However they are worded, all statements below give machine-learned estimates of the named method's results, not calculations or measurements. Some random noise has been added.

Method: ML-predicted r2SCAN; property: separation energy per unit area (after relaxation, impurity kept on the side that minimizes the energy); structure: W(110) on rock salt-type TaN(001) with S at 2/3 monolayer coverage where the two meet (remark: not checked against measurements); value: 1.0 J/m2.
In the ML-predicted HSE06 description of substitutional C on the O site as a nearest neighbour of Sb at a site normally held by O in GeO2 (P3121), the association energy (energy released on pairing, with all species neutral) is 2.64 eV.
The ML-predicted r2SCAN+rVV10 prediction for the work of adhesion (energy per area to part the interface into relaxed surfaces, leaving the impurity where the energy is lower) of Si3N4(0001) (β-silicon nitride structure) coated with Pt(001), with C at an areal density of 11.3 nm^-2 at the boundary (remark: this method failed its lab check) is 3.6 J/m2.
ML-predicted r2SCAN | P at a site normally held by Si at the junction of BaGe and Si(111) (remark: an idealized interface) | segregation energy (final minus initial energy as the dopant leaves the semiconductor interior for the best interface site) | -1.7 eV
The ML-predicted HSE06 data give the binding energy (cost of moving the two defects far apart, all species neutral) for one Ag atom in an interstitial position as a nearest neighbour of a single Cr atom replacing Ge in germanium as 1.3 eV.
The value we adopt for the ML-predicted HSE06 pair binding energy (neutral charge states, negative if unbound) of an interstitial Li atom immediately neighbouring a single Au interstitial in tetragonal SrTiO3 is 2.38 eV.
Question: For the first-neighbour pair formed by substitutional Ca on the Si site and O at a site normally held by Ge in SiGe, ordered as zinc blende (the real alloy is random), what is the binding energy (energy released when two neutral defects form a neutral pair) in ML-predicted HSE06? Answer: about 3.5 eV.
ML-predicted HSE06 | Pt substituting for Y directly beside the B_i defect in bixbyite Y2O3 | pair binding energy (neutral charge states, negative if unbound) | 3.74 eV
The binding energy (separated minus paired, all defects neutral) for the nearest-neighbour pair of a single W interstitial and substitutional Al on the Ge site in Ge, according to ML-predicted HSE06, is about 1.4 eV.
